# ML estimates

formula  symmetry  case  theory  remark  E_form at the VBM (q = 0) [eV]
AgAlSeS  Cc, No. 9  N_S, at the chemical potential limit most favorable to the defect  ML-r²SCAN with HSE06 band edges  further charges may be stable  2.80
CdInPS  R3m, No. 160  vanadium-for-indium substitution, at the chemical potential limit most favorable to the defect  ML-r²SCAN+rVV10 with HSE06 band edges  further charges may be stable  1.52
CuZn2AlS4  I-42m  Tm on Zn's site, in the growth that favours it most  ML-r²SCAN with HSE06 band edges  further charges may be stable  2.92
SrBaSbF  P4/nmm  F on Sb's site, in the growth that favours it most  ML-r²SCAN with HSE06 band edges  further charges may be stable  1.34
Cu₄SnP₁₀  R3m, No. 160  N_P, at the chemical potential limit most favorable to the defect  ML-r²SCAN with HSE06 band edges  further charges may be stable  1.63
Cs₂Ni₃S₄  P6₃/mmc, No. 194  N_S, at the chemical potential limit most favorable to the defect  ML-r²SCAN+rVV10 with HSE06 band edges  further charges may be stable  2.15
Ba₂Nb₂O₇  Cmc2₁, No. 36  Cl_O, at the chemical potential limit most favorable to the defect  ML-r²SCAN with HSE06 band edges  further charges may be stable  1.75
WMoS₄  Amm2, No. 38  N_S, at the chemical potential limit most favorable to the defect  ML-r²SCAN+rVV10 with HSE06 band edges  further charges may be stable  1.61